formula, space group, functional, K_0 [GPa]
trigonal Co2VO3(AsO4), "P31m, #157", ML-r²SCAN+U, 103
TiNb3In2Ba2, P3m1, ML-r²SCAN+rVV10, 50.4
monoclinic ScCu3Ag2, "Cm, #8", ML-r²SCAN, 117
hexagonal Mg2Fe5AgIr10, "P-6m2, #187", ML-r²SCAN, 227
Sc4Hf5N10, C2/m, ML-r²SCAN, 221
monoclinic NaZr4C2O4, "P2/m, #10", ML-r²SCAN, 104
YMg3AsP2, R-3m, ML-r²SCAN, 68
Al2SiTe, P-4m2, ML-r²SCAN, 59